Estimated by a model fitted to DFT

diamond-cubic Ge (Fd-3m, cubic), defect pair of Cl at a substitutional site and vanadium at a substitutional site | estimated DFT-HSE06 | complex binding energy ((Cl_Ge–vanadium_Ge)⁺ formed from Cl_Ge²⁺ + vanadium_Ge⁻, positive if bound): 1.69 eV
AlN, -1 state of interstitially diffusing I, wurtzite | ML-estimated HSE06 | long-range migration barrier: 1.35 eV
fcc Au, P_Au bound to a nearest-neighbour Au vacancy | ML-estimated r2SCAN | long-range migration barrier: 0.24 eV
2H-MoS2 (P63/mmc), C_S-F_i pair | ML-HSE06 | binding energy evaluated at the conduction band's bottom: -0.06 eV
rutile SnO2, carbon in place of one oxygen atom paired with a vacancy on the oxygen site | estimated HSE06 | binding energy of the pair in charge state 0: 1.47 eV
alpha-Al2O3 (R-3c), Ag on Al's site next to Sb on Al's site | estimated HSE06 (remark: shallow levels aren't counted) | ε(0/-2) above the valence band maximum: 5.4 eV
orthorhombic Si2N2O, Be at a site normally held by Si adjacent to one N atom in place of a host O atom | ML-predicted HSE06 | fixed-charge binding energy for Be_Si(-2) + N_O(0) → Be_Si–N_O(-2): 0.04 eV
GaP (F-43m), Mn interstitial with charge 0, zinc-blende | ML-predicted r2SCAN | kinetic barrier to long-range diffusion: 0.49 eV
CuAu-I ordered InGaAs2 (P-4m2), complex of Ge on the Ga site and P on the Ga site, an ordered alloy | ML-HSE06 | pair binding energy at total charge +1: 0.08 eV
B1 MgO, complex of Li at a site normally held by Mg and an extra C atom between lattice sites at nearest-neighbour separation | ML-HSE06 | fixed-charge binding energy (q = -1): 0.64 eV
TiN (Fm-3m), Lu_Ti–V_Ti complex, rock-salt | ML-predicted r2SCAN | activation energy for migration: 4.41 eV
SiO2, interstitial Ba atoms with charge +2, α-quartz | estimated HSE06 | long-range migration barrier: 0.39 eV
4H-SiC, Sn on the C sublattice and one O atom in an interstitial position side by side | ML-predicted HSE06 | binding energy (positive if they attract) (Fermi level at the valence band's top): 0.9 eV
wurtzite GaN (P63mc), Mo at a site normally held by Ga adjacent to S on the N sublattice | ML-estimated HSE06 | binding energy for all-neutral constituents: 0.51 eV
β-Si3N4, antisite Si on the N sublattice adjacent to a vanadium interstitial defect | ML-HSE06 | binding energy (positive if they attract) (Si_N(+1) + vanadium_i(+2) → Si_N–vanadium_i(+3)): -0.3 eV
monoclinic ZrO2 (P21/c), complex of germanium replacing a zirconium atom and indium in place of one zirconium atom | ML-predicted HSE06 | binding energy (positive if they attract) (Fermi level at the host's own trapped hole's level): 0.27 eV